Surrogate-model predictions

With estimated HSE, we obtain for a defect pair of a Se dopant on an O site and a Mg dopant on a Ga site in monoclinic gallium(III) oxide an association energy (Mg_Ga (q = -1) + Se_O (q = +2) → (Mg_Ga-Se_O) (q = +1), positive means attraction) of 1.02 eV. Calculations on Fe diffusing interstitially in diamond-cubic silicon (q = +3) with ML-estimated r²SCAN yield a migration barrier of 0.95 eV. Calculations on Li on Al's site next to Zn on Al's site in alpha-Al2O3 (space group R-3c) with ML-estimated HSE (remark: shallow levels aren't counted) yield a (3-/2-) defect level above the top of the valence band of 2.34 eV. Calculations on a defect pair of a Si dopant on a Hf site and a Lu dopant on a Hf site in o-hafnia (space group Pca2_1) with surrogate HSE yield an association energy (Lu_Hf (q = 0) + Si_Hf (q = +1) → (Lu_Hf-Si_Hf) (q = +1), positive means attraction) of 0.44 eV. With surrogate HSE, we obtain for Sc diffusing interstitially in diamond-cubic carbon (q = +3) a migration barrier of 2.4 eV. With ML-HSE, we obtain for a defect pair of a P dopant on an O site and a Cu dopant on a Si site in α-quartz silicon dioxide (space group P3_221) an association energy (Cu_Si (q = -1) + P_O (q = 0) → (Cu_Si-P_O) (q = -1), positive means attraction) of 4.9 eV. Calculations on a defect pair of a W dopant on a Ga site and a La dopant on an In site in InGaZnO4 (IGZO) (space group P2/m) (long-range-ordered alloy) with ML-predicted HSE (remark: shallow levels aren't counted) yield a (2+/3+) defect level above the top of the valence band of 2.03 eV. With ML-predicted HSE, we obtain for a defect pair of a Cl dopant on a C site and an Ag dopant on a Si site in 4H-silicon carbide (remark: shallow levels aren't counted) a (+/2+) defect level above the top of the valence band of 0.56 eV. With estimated HSE, we obtain for a defect pair of an interstitial H atom and a Ga dopant on an Al site in wurtzite aluminum nitride an association energy (Fermi level in the middle of the gap, positive means attraction) of 0.16 eV. With ML-estimated HSE, we obtain for a defect pair of a N dopant on an O site and a Cd dopant on a Zn site in wurtzite zinc(II) oxide (space group P6_3mc) an association energy (Cd_Zn (q = 0) + N_O (q = +3) → (Cd_Zn-N_O) (q = +3), positive means attraction) of 0.36 eV. Calculations on a defect pair of a W dopant on a Ga site and a Cl dopant on a N site in wurtzite gallium(III) nitride with surrogate HSE (remark: shallow levels aren't counted) yield a (3+/4+) defect level above the top of the valence band of 0.89 eV. Calculations on a defect pair of a S dopant on an O site and a Nb dopant on a Ge site in quartz-type germania with surrogate HSE (remark: shallow levels aren't counted) yield a (0/+) defect level above the top of the valence band of 4.29 eV. Calculations on a defect pair of an interstitial H atom and a La dopant on a Si site in zinc-blende SiGe (space group F-43m) (long-range-ordered alloy) with surrogate HSE yield an association energy (La_Si (q = 0) + H_i (q = -1) → (La_Si-H_i) (q = -1), positive means attraction) of 0.57 eV. With ML-estimated HSE, we obtain for a defect pair of a Sb dopant on a B site and a Sb dopant on a B site in c-boron nitride (remark: shallow levels aren't counted) a (0/+) defect level above the top of the valence band of 3.78 eV. Calculations on Lu on Si's site next to Sc on Si's site in Si2N2O (space group Cmc21) with ML-HSE yield an association energy (Fermi level at the conduction band minimum, positive means attraction) of -0.66 eV. With ML-estimated HSE, we obtain for a defect pair of an Al vacancy and a Fe dopant on an Al site in rhombohedral LAO an association energy (neutral pair from neutral constituents, positive means attraction) of 0.32 eV. Calculations on Hf on Zr's site next to I on O's site in monoclinic ZrO2 (space group P21/c) with ML-estimated HSE yield an association energy (neutral pair from neutral constituents, positive means attraction) of 0.14 eV. Calculations on Li on Ti's site next to Sn on Sr's site in tetragonal SrTiO3 (space group I4/mcm) with estimated HSE yield an association energy (Fermi level in the middle of the gap, positive means attraction) of 0.5 eV. With estimated HSE, we obtain for Ca on Mo's site next to interstitial Cr in 2H-MoS2 (space group P63/mmc) an association energy (neutral pair from neutral constituents, positive means attraction) of 3.44 eV. Calculations on a defect pair of an Y interstitial and a Sn dopant on an Y site in C-type yttria with ML-HSE yield an association energy (neutral pair from neutral constituents, positive means attraction) of 4.12 eV. With estimated r²SCAN, we obtain for Ni migration by the vacancy mechanism in Co (space group P63/mmc) (hcp, on Co's site, paired with a vacancy of Co) a migration barrier of 0.81 eV. With estimated HSE, we obtain for W diffusing interstitially in rhombohedral yttrium oxyfluoride (q = +4) a migration barrier of 2.01 eV. Calculations on a defect pair of a Hf dopant on a Mg site and an As dopant on an O site in MgO (magnesia) (space group Fm-3m) with surrogate HSE yield an association energy (Fermi level at the conduction band minimum, positive means attraction) of 0.85 eV. Calculations on Sc migration by the interstitial mechanism in CdTe (space group F-43m) (zinc-blende, charge +3) with estimated HSE yield a migration barrier of 0.93 eV.